Machine-learning estimates, not calculations

When Fm-3m PbTe(110) on Pnma YF3(111) is calculated with ML-predicted r2SCAN+rVV10, the work of separation is 0.54 J/m².